- amorphous C95H5 at 2.484 g/cm³: ML-r²SCAN+rVV10 (remark: a learned potential made the glass) formation energy per atom (E_form) 0.56 eV per atom
- glassy La0.53Zr0.47O1.73: ML-r²SCAN+rVV10 (remark: a learned potential made the glass) formation energy per atom (E_form) -3.72 eV per atom
- amorphous Fe57Si43 oxynitride with 6% N: ML-r²SCAN+rVV10 (remark: a learned potential made the glass) formation energy per atom (E_form) -2.41 eV per atom
- glassy Si0.74Hf0.15Nb0.11O2.06: ML-r²SCAN+rVV10 (remark: a learned potential made the glass) formation energy per atom (E_form) -3.05 eV per atom
- melt-quenched amorphous Fe0.81Hf0.1B0.09: ML-r²SCAN (remark: a learned potential made the glass) formation energy per atom (E_form) 0.05 eV per atom
- glassy silicon boron oxynitride (B/(Si+B) = 0.42, N/(N+O) = 0.19): ML-r²SCAN+rVV10 (remark: a learned potential made the glass) formation energy per atom (E_form) -2.39 eV per atom
- melt-quenched amorphous Ni0.7Al0.16Co0.14: ML-r²SCAN (remark: a learned potential made the glass) formation energy per atom (E_form) -0.10 eV per atom
- glassy Sn0.49In0.26Hf0.13Zr0.12O1.87: ML-r²SCAN+rVV10 (remark: a learned potential made the glass) formation energy per atom (E_form) -2.26 eV per atom
- glassy Si0.41Al0.36Na0.23O1.48: ML-r²SCAN+rVV10 (remark: a learned potential made the glass) formation energy per atom (E_form) -2.97 eV per atom
- glassy aluminum magnesium oxynitride (Mg/(Al+Mg) = 0.2, N/(N+O) = 0.1): ML-r²SCAN+rVV10 (remark: a learned potential made the glass) formation energy per atom (E_form) -2.97 eV per atom
- amorphous Sb51Zn49 oxide: ML-r²SCAN+rVV10 (remark: a learned potential made the glass) formation energy per atom (E_form) -1.58 eV per atom
- glassy Sn0.47In0.29Al0.15Si0.09O1.78: ML-r²SCAN+rVV10 (remark: a learned potential made the glass) formation energy per atom (E_form) -2.06 eV per atom